ML-r2SCAN with HSE06 band edges predicts that AlGaN₂(101̄0) with a PdZn overlayer (remark: this method failed a lab check) has an electron barrier of 2.21 eV.
ML-r2SCAN+rVV10 gives K₄SrPa₂PbCl₁₆ (space group C2/c, no. 15) a hole mass of 44 m_e.
ML-DFT (r2SCAN) gives Ag₃AsGe (space group R3̄m, no. 166) a formation energy of 0.13 eV/atom.
ML-r2SCAN+rVV10 with HSE06 band edges gives a vacancy on the Al sublattice in BaAl₂Te₄ (space group P4/nbm, no. 125) (defect formation energy minimized over growth conditions) (remark: further charges may be stable) a formation energy with Fermi level in mid gap of 1.98 eV.
ML-DFT (r2SCAN) gives GaF₃(2 0 1) (space group P4/nmm, no. 129) a surface energy of 0.69 J/m2.
ML-DFT (r2SCAN) gives SrSb₈O₁₄ (space group Pbam, no. 55) a mean lattice thermal conductivity with one isotope of each element at 300 K by the Boltzmann equation in r2SCAN of 1.15 W/(m K).
an ML model of the study of adsorption in HSE06 (starting from r2SCAN's structures) gives PSSe(2 0 1̄) (space group C2/m, no. 12) an adsorption energy of H by HSE06 of 0.51 eV.
ML-DFT (r2SCAN) gives AcTa₆Ti₆N₁₉ (space group Cm, no. 8) an estimated band gap of 1.09 eV.
ML-r2SCAN+rVV10 gives lithium(110)/AlGaN₂(100) [wurtzite (11-20)], lattice match 2 (remark: this method failed a lab check) a work of separation of 1.96 J/m².
ML-r2SCAN with HSE06 band edges predicts that a N atom occupying a Si lattice site in Ba₂Si₃O₈ (space group P2₁/c, no. 14) (remark: further charges may be stable) has a transition level above valence band (0/-1) of 3.10 eV.
ML-r2SCAN with HSE06's shift gives amorphous barium hafnium oxide (Hf/(Ba+Hf) = 0.46) (remark: a learned potential made the glass; this method failed a lab check) an estimated Tauc gap of 5.00 eV.
ML-DFT (r2SCAN) predicts that NaTl₈AgF₂₄ (space group Cmm2, no. 35) has an estimated band gap of 0.15 eV.
ML-DFT (r2SCAN) predicts that CsPtSi (space group P3m1) has a bulk modulus of 33.6 GPa.
ML-DFT (r2SCAN) predicts that amorphous K-Sb-S (35 at.% Sb and 30 at.% S, balance K) (remark: a learned potential made the glass) has a static dielectric constant of 17.8.
ML-DFT (r2SCAN) gives LaAlIrO6 (space group P1) (remark: without LO-TO splitting) a highest zone-center phonon frequency of 781 cm-1.
ML-DFT (r2SCAN) predicts that Sm₃BiO₆ (space group R3̄, no. 148) has a bulk modulus of 134 GPa.
ML-DFT (r2SCAN) gives a neutral Ge vacancy in CaGeN2 (space group I-42d) (Ge-rich) a formation energy of 5.83 eV.
ML-r2SCAN with HSE06 band edges predicts that interstitial N in Zr2SiN4 (space group P212121) (remark: further charges may be stable) has a transition level above valence band (0/-1) of 1.52 eV.
ML-r2SCAN+rVV10 gives VRh₃(110)/monoclinic zirconia(111̄) (remark: this method failed a lab check) a work of separation of 2.17 J/m².
ML-r2SCAN with HSE06 band edges gives a Bi atom occupying an In lattice site in SrInF₅ (space group C2/c, no. 15) (remark: further charges may be stable) a transition level above valence band (0/-1) of 6.51 eV.
ML-DFT (r2SCAN) gives Na₈TiO₆ (space group P6₃cm, no. 185) (remark: without LO-TO splitting) a highest zone-center phonon frequency of 693 cm-1.
ML-GW (G0W0@r2SCAN) predicts that Mg₃Sb₄As₄Pd₃O₁₂F₁₂ (space group C2/m, no. 12) has an estimated band gap of 3.37 eV.
ML-hybrid DFT (HSE06) gives Ba₂Pd(SO₄)₂ (space group P1̄, no. 2) an estimated band gap of 3.61 eV.
ML-r2SCAN+rVV10 gives Ta₂GeTe (space group P6̄m2, no. 187) a plasma frequency of 2.45 eV.
ML-r2SCAN+rVV10 predicts that RbAlF₄ (space group P4/mbm, no. 127) has an estimated band gap of 7.71 eV.
ML-r2SCAN+rVV10 gives amorphous magnesium silicon oxide (Mg₀.₈₅Si₀.₁₅O₁.₁₅) (remark: a learned potential made the glass) a density of 2.93 g/cm³.
ML-DFT (r2SCAN) gives Sr₇AgPd₂₄O₃₂ (space group Im3̄, no. 204) an estimated band gap of 0.00 eV.
ML-r2SCAN+U predicts that PdCrW2O8 (space group C2/c) has an estimated band gap of 0.69 eV.
ML-DFT (r2SCAN) predicts that AlGe₂AsO₈(1 0 1) (space group Immm, no. 71) has a surface energy of 1.20 J/m2.
ML-hybrid DFT (HSE06) predicts that Se on the Si site in Co₂Si₃Se₃ (space group R3̄, no. 148) (remark: further charges may be stable) has a transition level above valence band (+1/0) of 0.45 eV.
ML-r2SCAN+rVV10 gives amorphous zinc silicon tungsten oxide (Si/(Zn+Si+W) = 0.26, W/(Zn+Si+W) = 0.17) (remark: a learned potential made the glass) a formation energy of -2.18 eV/atom.
ML-DFT (r2SCAN) gives HgAuSeF (space group P2₁/m, no. 11) (300 K) an isotopically pure lattice thermal conductivity of 0.98 W/(m K).